ML-r2SCAN gives Ti<sub>2</sub>Ga<sub>17</sub> (R-3m, #166) a modulus of rigidity (G) of 29.9 GPa. ML-r2SCAN predicts that YbCeCo2As4 (P-1) has a modulus of rigidity (G) of 49.0 GPa. ML-r2SCAN gives Y6PtTe2Sc3 (C2/m) a modulus of rigidity (G) of 31.0 GPa. ML-r2SCAN+rVV10 predicts that OsNiSb6 (C2/m) has a modulus of rigidity (G) of 62 GPa. ML-r2SCAN+rVV10 predicts that Zn<sub>3</sub>In<sub>6</sub>Ga<sub>6</sub>Sn<sub>3</sub>Te<sub>3</sub>As<sub>16</sub> (P1, #1) has a modulus of rigidity (G) of 32.7 GPa. ML-r2SCAN gives V<sub>4</sub>Cr<sub>3</sub>Ga<sub>4</sub>FeRu<sub>4</sub> (P6<sub>3</sub>mc, #186) a modulus of rigidity (G) of 99 GPa. ML-r2SCAN predicts that BaCrO<sub>2</sub> (P4/nmm, #129) has a modulus of rigidity (G) of 45.4 GPa. ML-r2SCAN predicts that ordered Cd<sub>0.75</sub>Zn<sub>0.25</sub> (P6<sub>3</sub>/m, #176) has a modulus of rigidity (G) of 17.4 GPa. ML-r2SCAN predicts that Li<sub>3</sub>O (P-3m1, #164) has a modulus of rigidity (G) of 17.4 GPa. ML-r2SCAN predicts that Zr<sub>3</sub>Nb<sub>2</sub>In<sub>2</sub>Ge (Ima2, #46) has a modulus of rigidity (G) of 58 GPa. ML-r2SCAN predicts that Er<sub>3</sub>Sc<sub>3</sub>Ni<sub>3</sub>Hg<sub>2</sub>Au<sub>6</sub> (R3m, #160) has a modulus of rigidity (G) of 30.5 GPa. ML-r2SCAN+rVV10 gives Li2Rh2C (P4/mmm) a modulus of rigidity (G) of 59 GPa. ML-r2SCAN gives ZrIn<sub>3</sub>Mo<sub>4</sub>Pd<sub>2</sub> (C2/m, #12) a modulus of rigidity (G) of 58 GPa. ML-PBEsol predicts that Ti<sub>3</sub>Te (Pbcm, #57) has a modulus of rigidity (G) of 55 GPa. ML-r2SCAN predicts that Sr29La2O32 (I4/mmm) has a modulus of rigidity (G) of 57 GPa. ML-r2SCAN gives Mg2Ga9Al (C2/m) a modulus of rigidity (G) of 11.4 GPa.